The numbers that follow are not calculations or measurements: all are machine-learned estimates of what the specified method would give. Some random noise has been added.

What does estimated r2SCAN give for the segregation energy (best interface site versus semiconductor bulk, negative values favour pile-up) of the Zn interstitial at the interface between V3Ge and SiGe(001) (remark: an idealized interface)? -2.2 eV.
Estimated r2SCAN | substitutional Al at the interface of Cd on Si(110) (remark: an idealized interface) | interfacial segregation energy | about -0.8 eV
The estimated HSE06 value of the pairing energy (isolated neutral defects minus neutral pair, positive if bound) for germanium containing substitutional Te on the Ge site and Cd on the Ge sublattice as nearest neighbours is 2.1 eV.
System: the Ti_i defect as a nearest neighbour of the Na interstitial in silicon; functional: estimated HSE06; defect binding energy (pair and separate parts all uncharged, positive means bound): about 0.69 eV.
Note that the estimated r2SCAN dopant segregation energy (positive if the dopant prefers the semiconductor interior to every interface site) for the Sc interstitial at the junction of Y3Si5 (AlB2 type with ordered vacancies) and Ge(111) (remark: an idealized interface) is -1.1 eV.
